Values estimated by a neural network for real and hypothetical materials (not calculations).

With ML-r²SCAN+rVV10, we obtain for a film of BaTe$_3$(100) on Zr$_3$AlN(001) (remark: this method failed a lab check) an ideal work of separation (W$_{sep}$) of 2.39 J/m2. Calculations on P4/nmm NdOBr(001) on P-3m1 MgO2H2(0001) with ML-r²SCAN+rVV10 (remark: this method failed a lab check) yield an ideal work of separation (W$_{sep}$) of 0.22 J/m2. Calculations on a film of RbLaSe$_2$(0001) on Si$_2$CN$_4$(100) with ML-r²SCAN+rVV10 (remark: this method failed a lab check) yield an ideal work of separation (W$_{sep}$) of 0.18 J/m2. With ML-r²SCAN+rVV10, we obtain for a film of ZrSe$_3$(001) on CdZnTe$_2$(100) [zincblende (110)] (remark: this method failed a lab check) an ideal work of separation (W$_{sep}$) of 0.21 J/m2. With ML-r²SCAN+rVV10, we obtain for a film of Na$_3$P(0001) on SrTiO$_3$(100) (remark: this method failed a lab check) an ideal work of separation (W$_{sep}$) of 1.20 J/m2. With ML-r²SCAN+rVV10, we obtain for Pnma La2TiO5(001) on P-4m2 Ga2AsP(112) [zincblende (110)] (remark: this method failed a lab check) an ideal work of separation (W$_{sep}$) of 1.32 J/m2. Calculations on a film of HfO$_2$(001) [Pbca] on RbDyS$_2$(11$\bar{2}$0) with ML-r²SCAN+rVV10 (remark: this method failed a lab check) yield an ideal work of separation (W$_{sep}$) of 1.01 J/m2. Calculations on P6/mmm TaB2(10-11) on P-3m1 Ge2As2Te5(0001) with ML-r²SCAN+rVV10 (remark: this method failed a lab check) yield an ideal work of separation (W$_{sep}$) of 0.73 J/m2.